TaB7Rh16 (Fm-3m, cubic)
functional: ML-r2SCAN
ratio of absorption cross-section to particle volume for a small sphere suspended in water at wavelengths of 400 to 700 nm: 13.4 μm²/μm³

Bi5BS4 (P3m1, trigonal)
functional: ML-r2SCAN
ratio of absorption cross-section to particle volume for a small sphere suspended in water at wavelengths of 400 to 700 nm: 9.7 μm²/μm³

TaMn2Co15Ni2 (R-3m)
functional: ML-r2SCAN
ratio of absorption cross-section to particle volume for a small sphere suspended in water at wavelengths of 400 to 700 nm: 12.6 μm²/μm³

Y2Pt9Ge (P4/mmm, tetragonal)
functional: ML-r2SCAN
ratio of absorption cross-section to particle volume for a small sphere suspended in water at wavelengths of 400 to 700 nm: 9.4 μm²/μm³

PdCuEuSnS4 (I-4, tetragonal)
functional: ML-r2SCAN
ratio of absorption cross-section to particle volume for a small sphere suspended in water at wavelengths of 400 to 700 nm: 9.6 μm²/μm³

Nb2Al3N4 (P63/mmc)
functional: ML-r2SCAN
ratio of absorption cross-section to particle volume for a small sphere suspended in water at wavelengths of 400 to 700 nm: 13.5 μm²/μm³

Y4Hf3Ga2O6 (Pmm2, orthorhombic)
functional: ML-r2SCAN
ratio of absorption cross-section to particle volume for a small sphere suspended in water at wavelengths of 400 to 700 nm: 18.2 μm²/μm³

Al6In3Ni4Ag6Pt8 (Ima2, orthorhombic)
functional: ML-r2SCAN
ratio of absorption cross-section to particle volume for a small sphere suspended in water at wavelengths of 400 to 700 nm: 19.9 μm²/μm³

ZrNbAl2 (Pnma, orthorhombic)
functional: ML-r2SCAN
ratio of absorption cross-section to particle volume for a small sphere suspended in water at wavelengths of 400 to 700 nm: 13.5 μm²/μm³

Mn15Fe10Si18Ru5 (Amm2, orthorhombic)
functional: ML-r2SCAN
ratio of absorption cross-section to particle volume for a small sphere suspended in water at wavelengths of 400 to 700 nm: 13.3 μm²/μm³

SnNb6Te8 (P-3, trigonal)
functional: ML-r2SCAN
ratio of absorption cross-section to particle volume for a small sphere suspended in water at wavelengths of 400 to 700 nm: 11.1 μm²/μm³

MoPt9Ag2 (P4/mmm, tetragonal)
functional: ML-r2SCAN
ratio of absorption cross-section to particle volume for a small sphere suspended in water at wavelengths of 400 to 700 nm: 10.6 μm²/μm³

Sr2Pd6Sb (C2/m, monoclinic)
functional: ML-r2SCAN
ratio of absorption cross-section to particle volume for a small sphere suspended in water at wavelengths of 400 to 700 nm: 22.5 μm²/μm³

Sc6ZnAl3 (P6222)
functional: ML-r2SCAN
ratio of absorption cross-section to particle volume for a small sphere suspended in water at wavelengths of 400 to 700 nm: 20.2 μm²/μm³

Sc8CTe4Se3 (R-3m, rhombohedral)
functional: ML-r2SCAN
ratio of absorption cross-section to particle volume for a small sphere suspended in water at wavelengths of 400 to 700 nm: 14.5 μm²/μm³

AlPdGe (Pnma, orthorhombic)
functional: ML-r2SCAN
ratio of absorption cross-section to particle volume for a small sphere suspended in water at wavelengths of 400 to 700 nm: 13.9 μm²/μm³